Q: What does ML-r²SCAN+rVV10 give for GeSbTeSe glass (atomic ratio Ge:Sb:Te:Se = 17:6:47:30) (remark: a learned potential made the glass)?
A: The density is 5.09 g/cm³.

Task: estimate the ML-r²SCAN+rVV10 result for Si–La–O–N glass (27.4 at.% Si, 13.5 at.% La, 27.2 at.% O and 31.9 at.% N) (remark: a learned potential made the glass).
Answer: density 4.33 g/cm³

Q: What does ML-DFT-r2SCAN give for FeNiZrB glass (atomic ratio Fe:Ni:Zr:B = 73:8:6:13) (remark: a learned potential made the glass)?
A: The density is 7.49 g/cm³.

Task: estimate the ML-r²SCAN+rVV10 result for Hf–Ti–Mg–O glass (21.1 at.% Hf, 8.5 at.% Ti, 5.6 at.% Mg and 64.8 at.% O) (remark: a learned potential made the glass).
Answer: density 7.51 g/cm³

Task: estimate the ML-r²SCAN+rVV10 result for Sn–In–Si–Ga–O glass (18 at.% Sn, 7 at.% In, 6 at.% Si, 4.2 at.% Ga and 64.8 at.% O) (remark: a learned potential made the glass).
Answer: density 5.81 g/cm³

Q: What does ML-r²SCAN+rVV10 give for SnGeTe glass (atomic ratio Sn:Ge:Te = 39:16:45) (remark: a learned potential made the glass)?
A: The density is 5.83 g/cm³.

Task: estimate the ML-r²SCAN+rVV10 result for Ta–Zr–O glass (19 at.% Ta, 11.2 at.% Zr and 69.8 at.% O) (remark: a learned potential made the glass).
Answer: density 7.00 g/cm³

Task: estimate the ML-r²SCAN+rVV10 result for amorphous Si86Pb14 oxide (remark: a learned potential made the glass).
Answer: density 3.08 g/cm³

Q: What does ML-r²SCAN+rVV10 give for amorphous B43Hf33Zr24 oxide (remark: a learned potential made the glass)?
A: The density is 5.69 g/cm³.

Q: What does ML-r²SCAN+rVV10 give for GeSiTe glass (atomic ratio Ge:Si:Te = 20:13:67) (remark: a learned potential made the glass)?
A: The density is 4.99 g/cm³.

Task: estimate the ML-r²SCAN+rVV10 result for WTeSe glass (atomic ratio W:Te:Se = 20:35:45) (remark: a learned potential made the glass).
Answer: density 6.02 g/cm³

Q: What does ML-r²SCAN+rVV10 give for amorphous Al52Y33La15 oxide (remark: a learned potential made the glass)?
A: The density is 4.45 g/cm³.

Q: What does ML-r²SCAN+rVV10 give for In–Si–O glass (36.7 at.% In, 2.8 at.% Si and 60.6 at.% O) (remark: a learned potential made the glass)?
A: The density is 6.60 g/cm³.

Task: estimate the ML-r²SCAN+rVV10 result for Hf–Ta–Si–O glass (26.8 at.% Hf, 3.9 at.% Ta, 2 at.% Si and 67.3 at.% O) (remark: a learned potential made the glass).
Answer: density 8.89 g/cm³

Task: estimate the ML-r²SCAN+rVV10 result for Si–B–P–Al–O glass (19.7 at.% Si, 7.1 at.% B, 5.4 at.% P, 1.7 at.% Al and 66.1 at.% O) (remark: a learned potential made the glass).
Answer: density 2.20 g/cm³

Q: What does ML-r²SCAN+rVV10 give for Si–Y–Al–O glass (25.2 at.% Si, 4.9 at.% Y, 4.9 at.% Al and 65 at.% O) (remark: a learned potential made the glass)?
A: The density is 2.76 g/cm³.

Q: What does ML-r²SCAN+rVV10 give for Hf–Lu–Al–O–N glass (26.4 at.% Hf, 9.8 at.% Lu, 4.5 at.% Al, 29.7 at.% O and 29.7 at.% N) (remark: a learned potential made the glass)?
A: The density is 9.39 g/cm³.

Q: What does ML-DFT-r2SCAN give for FeNiB glass (atomic ratio Fe:Ni:B = 64:14:22) (remark: a learned potential made the glass)?
A: The density is 7.49 g/cm³.

Task: estimate the ML-r²SCAN+rVV10 result for amorphous Hf85Sn15 oxide (remark: a learned potential made the glass).
Answer: density 9.05 g/cm³

Task: estimate the ML-r²SCAN+rVV10 result for amorphous Si89P11 oxynitride with 51% N (remark: a learned potential made the glass).
Answer: density 2.75 g/cm³

Q: What does ML-r²SCAN+rVV10 give for amorphous Co57Al43 oxide (remark: a learned potential made the glass)?
A: The density is 4.45 g/cm³.

Task: estimate the ML-r²SCAN+rVV10 result for Si–K–O–N glass (33.9 at.% Si, 1.4 at.% K, 56.9 at.% O and 7.8 at.% N) (remark: a learned potential made the glass).
Answer: density 2.34 g/cm³

Task: estimate the ML-r²SCAN+rVV10 result for amorphous Sr81W15Nb4 oxide (remark: a learned potential made the glass).
Answer: density 4.95 g/cm³

Task: estimate the ML-r²SCAN+rVV10 result for GeAsSeS glass (atomic ratio Ge:As:Se:S = 44:24:15:17) (remark: a learned potential made the glass).
Answer: density 4.49 g/cm³

Q: What does ML-r²SCAN+rVV10 give for amorphous Ta63La30Si7 oxide (remark: a learned potential made the glass)?
A: The density is 7.09 g/cm³.

Task: estimate the ML-r²SCAN+rVV10 result for amorphous In56Sn27Ga17 oxide (remark: a learned potential made the glass).
Answer: density 6.58 g/cm³

Task: estimate the ML-r²SCAN+rVV10 result for Hf–Ta–Pb–Si–O glass (17.6 at.% Hf, 9.8 at.% Ta, 2.6 at.% Pb, 2.6 at.% Si and 67.4 at.% O) (remark: a learned potential made the glass).
Answer: density 8.25 g/cm³

Q: What does ML-r²SCAN+rVV10 give for amorphous Fe oxynitride with 9% N (remark: a learned potential made the glass)?
A: The density is 5.24 g/cm³.

Task: estimate the ML-r²SCAN+rVV10 result for Ta–Bi–O glass (21.6 at.% Ta, 9.7 at.% Bi and 68.7 at.% O) (remark: a learned potential made the glass).
Answer: density 8.07 g/cm³

Q: What does ML-r²SCAN+rVV10 give for KGeSiTe glass (atomic ratio K:Ge:Si:Te = 11:43:11:35) (remark: a learned potential made the glass)?
A: The density is 4.86 g/cm³.

Q: What does ML-r²SCAN+rVV10 give for amorphous Si95Al5 oxynitride with 18% N (remark: a learned potential made the glass)?
A: The density is 2.42 g/cm³.

Task: estimate the ML-r²SCAN+rVV10 result for GeSiTe glass (atomic ratio Ge:Si:Te = 58:23:19) (remark: a learned potential made the glass).
Answer: density 4.84 g/cm³